Estimated by a model fitted to DFT

compound  functional  remark  work of separation [J/m²]
P63/mmc NiAs(10-11) on Pm-3m NiAl(111)  ML-estimated r²SCAN+rVV10  -  3.1
P21/c MoO2(010) on P63mc MoN(11-20)  ML-estimated r²SCAN+rVV10  -  2.5
film of P6_3/mmc Re (10-10) on Cmcm CaSO4 (001)  ML-estimated r²SCAN+rVV10  this method failed a lab check: work of separation  0.6
P-3m1 TiTe2(0001) on I-42d SiO2(100)  ML-estimated r²SCAN+rVV10  this method failed a lab check: work of separation  0.3
F-43m GaAs(100) on P4/nmm SrHCl(001)  ML-estimated r²SCAN+rVV10  -  0.5
P4/mmm FePt(001) on P42/mnm CrO2(100)  ML-estimated r²SCAN+rVV10  -  2.7
film of P4/mmm PdHg (110) on P6_3/mmc Re (0001)  ML-estimated r²SCAN+rVV10  -  2.9
film of Fd-3m LaRh2 (100) on Cmcm ZrSi2 (001)  ML-estimated r²SCAN+rVV10  -  3.5
Ru (0001) on Ta3N5 (011)  ML-estimated r²SCAN+rVV10  this method failed its lab check  2.1
film of Pm-3m YbHg (110) on Fm-3m TiN (100)  ML-estimated r²SCAN+rVV10  -  1.5
film of I4/mcm Ni2B (110) on Im-3m Ta (111)  ML-estimated r²SCAN+rVV10  -  5.1
film of I4/mcm TiSb2 (101) on F-43m AlAs (110)  ML-estimated r²SCAN+rVV10  this method failed a lab check: work of separation  1
film of Fm-3m Cu (111) on P6_3mc PbI2 (0001) [4H polytype]  ML-estimated r²SCAN+rVV10  this method failed a lab check: work of separation  0.4
Cmcm TiSi2(021) on P63/mmc NiAs(10-10)  ML-estimated r²SCAN+rVV10  -  2.2
Ti(0001) on NiGe(011) (MnP structure)  ML-estimated r²SCAN+rVV10  this method has passed no lab check, and failed one on pairs that react  3.8
P42/mnm ZnF2(100) on Fm-3m Mg2Si(111)  ML-estimated r²SCAN+rVV10  -  1
film of Fm-3m VN (100) on P-3m1 MgBe2N2 (10-11)  ML-estimated r²SCAN+rVV10  this method failed a lab check: work of separation  1.6
P4/nmm Bi2OS2(001) on Fdd2 PtF4(100)  ML-estimated r²SCAN+rVV10  -  1.1
Im-3m Li(100) on I4/mcm CoSn2(110)  ML-estimated r²SCAN+rVV10  -  1.9
I4/mmm MoSi2(101) on Fm-3m InTe(111)  ML-estimated r²SCAN+rVV10  -  1.4
film of P6_3/mmc Nb2AlC (0001) on Fm-3m ZrB12 (111)  ML-estimated r²SCAN+rVV10  -  8.1
Pm-3m SmRh(100) on I4/m Ta4N5(100)  ML-estimated r²SCAN+rVV10  -  3.6
film of Fm-3m Cu (100) on Pm-3m YPt3 (110)  ML-estimated r²SCAN+rVV10  -  3.7
film of Cmcm ScGe (001) on Im-3m Mo (110)  ML-estimated r²SCAN+rVV10  -  3.4